Output of a DFT surrogate for real and hypothetical materials:

Within ML-r2SCAN+rVV10 with HSE06 band edges, an α-Co2Si (001) contact on orthorhombic Si2N2O (110) (remark: this method failed a lab check) is found to have a barrier height Φ_Bn of 4.06 eV.
Fm-3m Al(111) on Pbcn MgTe2O5(010) was studied in ML-r2SCAN+rVV10 with HSE06 band edges (remark: this method failed a lab check), where its barrier height Φ_Bn equals 1.43 eV.
Within ML-r2SCAN+rVV10 with HSE06 band edges, a B1 NdTe (100) contact on SiO2 (100) [I-42d], lattice match 2 (remark: this method failed a lab check; 4f levels left out) is found to have a barrier height Φ_Bn of 2.46 eV.
Within ML-r2SCAN+rVV10 with HSE06 band edges, P42/mnm IrO2(100) on F-43m CdS(100) (remark: this method failed a lab check) is found to have a barrier height Φ_Bn of 0.76 eV.
Within ML-r2SCAN+rVV10 with HSE06 band edges, a hexagonal Zn (0001) contact on orthorhombic Ba2PdF6 (100) (remark: this method failed a lab check) is found to have a barrier height Φ_Bn of 0.93 eV.
Within ML-r2SCAN+rVV10 with HSE06 band edges, a tetragonal TiAl (110) contact on orthorhombic Rb2Se3 (110) (remark: this method failed a lab check) is found to have a barrier height Φ_Bn of 0.96 eV.
a MgCu2-type YNi2 (110) contact on cubic CdSe (100) was studied in ML-r2SCAN+rVV10 with HSE06 band edges (remark: this method failed a lab check), where its barrier height Φ_Bn equals -0.01 eV.
Within ML-r2SCAN+rVV10 with HSE06 band edges, I4/mcm W2B(211) on Pca21 ZrO2(110), fit 2 (remark: this method failed a lab check) is found to have a barrier height Φ_Bn of 1.65 eV.